Pm-3m NdHg(110) on Pm-3m BaZrO3(100) by ML-r²SCAN+rVV10 with HSE06 band edges (remark: this method failed a lab check; 4f levels left out) → electron barrier height 0.36 eV
bcc K(110)/orthorhombic BiF<sub>3</sub>(100) by ML-r²SCAN+rVV10 with HSE06 band edges (remark: this method failed a lab check) → electron barrier height 1.05 eV
hexagonal LiPd(10-11)/α-GaGeTe(0001) by ML-r²SCAN+rVV10 with HSE06 band edges (remark: this method failed a lab check) → electron barrier height 0.23 eV
cubic TaN(100)/tetragonal K<sub>2</sub>UO<sub>4</sub>(001) by ML-r²SCAN+rVV10 with HSE06 band edges (remark: this method failed a lab check) → electron barrier height 0.69 eV
P6/mmm YbSi2(10-11) on P21/c HfO2(10-1) by ML-r²SCAN+rVV10 with HSE06 band edges (remark: this method failed a lab check) → electron barrier height 1.64 eV
tetragonal MoSi<sub>2</sub>(110)/tetragonal PbF<sub>4</sub>(001) by ML-r²SCAN+rVV10 with HSE06 band edges (remark: this method failed a lab check) → electron barrier height -0.02 eV
fcc Cu(100)/rhombohedral NdAlO<sub>3</sub>(11-20) by ML-r²SCAN+rVV10 with HSE06 band edges (remark: this method failed a lab check; 4f levels left out) → electron barrier height 1.74 eV
WC-type MoP(0001)/orthorhombic CaBr<sub>2</sub>(100) by ML-r²SCAN+rVV10 with HSE06 band edges (remark: this method failed a lab check) → electron barrier height 2.32 eV
rhombohedral Bi(01-15)/cubic LaAlO<sub>3</sub>(110) by ML-r²SCAN+rVV10 with HSE06 band edges (remark: this method failed a lab check) → electron barrier height 1.46 eV
α-MoGe<sub>2</sub>(100)/tetragonal MnF<sub>2</sub>(101) by ML-r²SCAN+rVV10 with HSE06 band edges (remark: this method failed a lab check) → electron barrier height 2.33 eV
rutile IrO<sub>2</sub>(100)/rhombohedral AlF<sub>3</sub>(01-12) by ML-r²SCAN+rVV10 with HSE06 band edges (remark: this method failed a lab check) → electron barrier height 5.00 eV
tetragonal Sn(100)/orthorhombic SrN<sub>6</sub>(011) by ML-r²SCAN+rVV10 with HSE06 band edges (remark: this method failed a lab check) → electron barrier height 2.13 eV